Ca2ZnF6 (space group P21/c) by ML-DFT (r2SCAN) -> B/G 1.87
GaTa3P6O24 (space group R3) by ML-r2SCAN+U -> B/G 1.60
NiMo3Ti4 (space group Pmmm) by ML-DFT (r2SCAN) -> B/G 3.86
Al8O3W (space group C2/m) by ML-DFT (r2SCAN) -> B/G 1.61